| Compound | Space group | Theory | Result |
|---|---|---|---|
| NaLiSc$_2$Te$_4$ | P-3m1, No. 164 | ML-r2SCAN+rVV10 shifted to the HSE06 gap | limiting efficiency of a 0.5-micrometre-thick solar cell based on the direct absorption spectrum 11.3 % |
| ZnGa$_2$WN$_4$ | I-42m, No. 121 | ML-HSE06 | predicted minimum direct band gap 1.51 eV |
| Mg$_2$Zn$_9$CoSi$_2$Rh$_{20}$ | P4/mmm, No. 123 | ML-r2SCAN | ρλ figure of merit along the worst transport axis 22.0 ×10⁻¹⁶ Ω m² |
| NdTaCuAg | P4mm, No. 99 | ML-r2SCAN | ε$_2$ at 2 eV excluding the intraband (Drude) term 22.5 |